Approximate values: calculated results with some random noise added.

For P on Si's site next to vanadium (V, which isn't a vacancy) on Si's site in 4H-SiC (P63mc), approximate HSE06 gives the association energy (positive = bound) for P(Si) (q = +1) + vanadium(Si) (q = +1) ⇌ (P(Si)–vanadium(Si)) (q = +2) as -0.46 eV.
Entry for the fluorine-tungsten pair (F(S)–W(Mo)) in molybdenite (molybdenum disulphide) (P63/mmc): approximate HSE06 association energy (positive = bound) for EF at the VBM = about -0.13 eV.
The approximate r²SCAN data give the association energy (positive = bound) for Ca(Hf) (q = -2) + Ta(Hf) (q = 0) ⇌ (Ca(Hf)–Ta(Hf)) (q = -2) for Ca on Hf's site next to Ta on Hf's site in monoclinic HfO2 (P21/c) as 0.5 eV.
In the case of the magnesium-zirconium pair (Mg(Hf)–Zr(Hf)) in hafnia (Pca21) (remark: the host may rearrange around Mg_Hf–Zr_Hf(+1); the host may rearrange around Mg_Hf(+1)), the association energy (positive = bound) for Mg(Hf) (q = +1) + Zr(Hf) (q = 0) ⇌ (Mg(Hf)–Zr(Hf)) (q = +1) from approximate HSE06 is 0.22 eV.
The association energy (positive = bound) for S(O) (q = +6) + H(i) (q = +1) ⇌ (S(O)–H(i)) (q = +7) obtained with approximate PBE0 for S on O's site next to interstitial H in monoclinic HfO2 (P21/c) (remark: S_O–H_i(+7) is lower with its parts further apart; S_O–H_i(+7) may not be converged; the host may rearrange around S_O(+6); S_O(+6) may not be converged; a level of S_O–H_i may be missing) is about -1.01 eV.
The table lists the approximate r²SCAN association energy (positive = bound) for B(Si) (q = 0) + C(Si) (q = 0) ⇌ (B(Si)–C(Si)) (q = 0) for the boron-carbon pair (B(Si)–C(Si)) in quartz (silica) (P3221) as about 0.6 eV.
As for the magnesium-yttrium pair (Mg(Ti)–Y(Ti)) in anatase titanium dioxide, the association energy (positive = bound) for Mg(Ti) (q = -2) + Y(Ti) (q = -1) ⇌ (Mg(Ti)–Y(Ti)) (q = -3) with approximate HSE06 comes out at 0.30 eV.
In the case of the magnesium-sulfur pair (Mg(Al)–S(N)) in aluminum nitride, the association energy (positive = bound) for Mg(Al) (q = -1) + S(N) (q = +1) ⇌ (Mg(Al)–S(N)) (q = 0) from approximate HSE06 is about 0.5 eV.
Note that the approximate r²SCAN association energy (positive = bound) for Ti(Al) (q = 0) + H(i) (q = +1) ⇌ (Ti(Al)–H(i)) (q = +1) for the titanium-hydrogen pair (Ti(Al)–H(i)) in alpha-aluminum oxide is 0.07 eV.
Modelling the magnesium-tantalum pair (Mg(Zr)–Ta(Zr)) in monoclinic zirconium dioxide (remark: the host may rearrange around Mg_Zr–Ta_Zr(+1)) with approximate HSE06, one finds that the association energy (positive = bound) for Mg(Zr) (q = 0) + Ta(Zr) (q = +1) ⇌ (Mg(Zr)–Ta(Zr)) (q = +1) is 0.34 eV.
The approximate HSE06 number for the association energy (positive = bound) for EF at midgap of the beryllium-hydrogen pair (Be(Ga)–H(i)) in gallium arsenide is 0.5 eV.
For the gallium-zinc pair (Ga(Al)–Zn(Al)) in alpha-aluminum oxide, the association energy (positive = bound) for Ga(Al) (q = 0) + Zn(Al) (q = +1) ⇌ (Ga(Al)–Zn(Al)) (q = +1) expected from approximate PBE0 is about -0.2 eV.
Note that the approximate r²SCAN association energy (positive = bound) for Be(Al) (q = -1) + C(As) (q = -1) ⇌ (Be(Al)–C(As)) (q = -2) for the beryllium-carbon pair (Be(Al)–C(As)) in aluminum arsenide is -0.6 eV.
For reference, the approximate HSE06 association energy (positive = bound) for V(O) (q = +1) + V(Zr) (q = -4) ⇌ (V(O)–V(Zr)) (q = -3) for an oxygen–zirconium divacancy (V(O)–V(Zr)) in monoclinic zirconium dioxide (remark: v_Zr can rearrange into a lower defect) is about 2.39 eV.
